Machine-learning estimates, not calculations

With estimated HSE06, we obtain for the interstitial As atom in the +5 charge state in crystalline InGaZnO4, with Ga and Zn ordered in rows an energy barrier for diffusion (excluding formation) of 1.92 eV.
Calculations on Al substituting for Ga with W on the Ga sublattice as its nearest neighbour in wurtzite GaN [P63mc] with ML-estimated HSE06 yield a complex binding energy, Al_Ga(0) + W_Ga(0) → Al_Ga–W_Ga(0) of -0.01 eV.
Calculations on a Sc_Si substitution next to Ta replacing a Si atom in 4H-SiC [P63mc] with ML-estimated HSE06 yield a charge-conserving binding energy for Sc_Si(-1) + Ta_Si(0) → Sc_Si–Ta_Si(-1) of 0.27 eV.
With ML-predicted r2SCAN, we obtain for Cu on interstitial sites with charge -1 in SiO2 [P3221] (α-quartz) a migration barrier of 0.23 eV.
With surrogate HSE06, we obtain for As occupying one Zn site next to a single Be interstitial in wurtzite ZnO [P63mc] an energy lowering upon pairing, As_Zn(+1) + Be_i(+2) + e⁻ → As_Zn–Be_i(+2) of -0.22 eV.
With surrogate HSE06, we obtain for substitutional N on the O site adjacent to one Cl atom in an interstitial position in hafnon, HfSiO4 (remark: shallow levels aren't counted) a ε(+1/0) above the valence band maximum of 1.99 eV.
Calculations on a single Ti atom replacing Ge immediately neighbouring substitutional Hf on the Ge site in α-quartz GeO2 [P3121] with ML-estimated HSE06 (remark: shallow levels aren't counted) yield a (+1/0) level measured from the valence band maximum of 0.59 eV.
Calculations on the nearest-neighbour pair of Ta occupying one Mo site and Ti substituting for Mo in bulk 2H-MoS2 with ML-predicted HSE06 yield a neutral complex dissociation energy of -0.04 eV.
Calculations on Ga_N with a neighbouring V_N in ZrN [Fm-3m] (rock-salt) with ML-predicted r2SCAN yield a long-range migration barrier of 3.69 eV.
With ML-HSE06, we obtain for Sc on Si's site next to interstitial Cr in silicon (remark: shallow levels aren't counted) a position of the +1/0 level above the VBM of 0.4 eV.
With ML-predicted HSE06, we obtain for interstitially diffusing Ga in charge state -1 in C (diamond-cubic) a migration enthalpy of 4.14 eV.
Calculations on substitutional N on the O sublattice diffusing with a O vacancy in charge state -1 in ZrO2 [P42/nmc] (tetragonal) with ML-estimated r2SCAN yield a hopping barrier for long-range diffusion of 2.45 eV.
Calculations on the Sc-on-Hf substitution and N at a site normally held by O on neighbouring sites in baddeleyite-type HfO2 with ML-predicted HSE06 (remark: shallow levels aren't counted) yield a thermodynamic charge transition level (+1/-2) from the valence band of 2.12 eV.
Calculations on a complex of phosphorus on the oxygen site and a Mn_i interstitial in cuprite Cu2O with estimated HSE06 yield a fixed-charge binding energy for P_O(0) + Mn_i(+2) → P_O–Mn_i(+2) of 1.32 eV.
Calculations on an extra H atom between lattice sites adjacent to Na at a site normally held by B in cubic BAs [F-43m] with ML-HSE06 yield a binding energy (positive if they attract) (between neutral defects) of 1.63 eV.
Calculations on a single Mn atom replacing Si immediately neighbouring the Mg_Zr substitutional defect in zircon, ZrSiO4 with surrogate HSE06 (remark: shallow levels aren't counted) yield a -3/-4 thermodynamic level (from VBM) of 4.91 eV.
Calculations on Ta on the Al site paired with a Al vacancy with charge -2 in wurtzite AlN with ML-estimated r2SCAN yield a migration barrier of 2.78 eV.
With estimated HSE06, we obtain for interstitial Se atoms in the -2 charge state in La2O3 [P-3m1] (hexagonal) a migration energy of 0.93 eV.
With ML-estimated HSE06, we obtain for the 1NN complex of Ga occupying one Ti site with N substituting for O in tetragonal SrTiO3 [I4/mcm] a binding energy of the neutral pair of 1.42 eV.
With ML-HSE06, we obtain for a nearest-neighbor pair of Pt at a Ge site and O on the Ge site in SiGe, ordered as zinc blende (the real alloy is random) a binding energy at E_F = the conduction band's bottom of 0.7 eV.
Calculations on substitutional C on the B site and the Mg-on-B substitution side by side in cubic BN with estimated HSE06 (remark: shallow levels aren't counted) yield a location of ε(0/-2) above the valence band edge of 5.55 eV.
With ML-predicted HSE06, we obtain for interstitial Cu [0] in rhombohedral LiTaO3 a hopping barrier for long-range diffusion of 0.88 eV.
With surrogate HSE06, we obtain for a Re atom occupying a Hf site next to Sc at a Hf site in Hf0.5Zr0.5O2 in hafnia's polar orthorhombic form, with Hf and Zr in alternate (001) planes a binding energy of the complex formed via Re_Hf(-1) + Sc_Hf(-1) → Re_Hf–Sc_Hf(-2) of -0.09 eV.
With ML-predicted HSE06, we obtain for Ca on Ga's site next to Mo on Ga's site in zinc-blende GaAs a complex binding energy for total charge +1 of 0.6 eV.